Rough figures, taken from calculations and perturbed at random

Crystal & Symmetry & System & Method & Remark & Result \\
\hline
α-alumina & - & complex formed by a vacant Al site and Ga at the Al position & approximate HSE06 hybrid DFT & Ga_Al–v_Al(+3) can rearrange into a lower defect; Ga_Al–v_Al(+2) can rearrange into a lower defect; Ga_Al–v_Al can rearrange into a lower defect & charge-state transition level (3+/2+) referenced to the VBM -0.05 eV \\
monoclinic hafnium oxide & - & complex formed by interstitial F and Nb at the Hf position & approximate HSE06 hybrid DFT & Nb_Hf–F_i can rearrange into a lower defect & charge-state transition level (0/-) referenced to the VBM 4.34 eV \\
HfZrO4 & Pc & Mg on Hf's site next to Sr on Hf's site, an ordered alloy & approximate HSE06 hybrid DFT & the host may rearrange around Mg_Hf–Sr_Hf(-2) & charge-state transition level (2-/4-) referenced to the VBM 1.58 eV \\
ZrSiO4 & I41/amd & N on O's site next to N on O's site & approximate HSE06 hybrid DFT & - & charge-state transition level (0/2-) referenced to the VBM 3.07 eV \\
monoclinic zirconia & - & complex formed by C at the O position and C at the O position & approximate HSE06 hybrid DFT & a level of C_O–C_O may be missing & charge-state transition level (0/2-) referenced to the VBM 4.35 eV \\
zinc-blende ZnSe & F-43m & Li on Zn's site next to interstitial H & approximate HSE06 hybrid DFT & - & charge-state transition level (0/2-) referenced to the VBM 1.86 eV \\
cubic indium oxide & - & complex formed by N at the O position and Ge at the In position & approximate HSE06 hybrid DFT & - & charge-state transition level (3+/0) referenced to the VBM 1.57 eV \\
silicon & - & complex formed by a lattice vacancy and C at a substitutional site & approximate HSE06 hybrid DFT & - & charge-state transition level (-/2-) referenced to the VBM 1.42 eV \\
beta-Ga2O3 & C2/m & C on O's site next to Si on Ga's site & approximate HSE06 hybrid DFT & C_O–Si_Ga(+5) may not be converged & charge-state transition level (5+/+) referenced to the VBM 1.25 eV \\
germanium & - & complex formed by P at a substitutional site and P at a substitutional site & approximate HSE06 hybrid DFT & - & charge-state transition level (+/0) referenced to the VBM -0.01 eV \\
α-quartz germanium dioxide & - & complex formed by interstitial H and Y at the Ge position & approximate HSE06 hybrid DFT & the host may rearrange around Y_Ge–H_i(-2); at or just beyond a band edge in HSE06 & charge-state transition level (0/2-) referenced to the VBM 5.97 eV \\
2H-molybdenum disulfide & - & complex formed by P at the S position and C at the S position & approximate HSE06 hybrid DFT & C_S–P_S(-2) has its parts in two layers; C_S–P_S(-3) has its parts in two layers; at or just beyond a band edge in HSE06 & charge-state transition level (2-/3-) referenced to the VBM 2 eV \\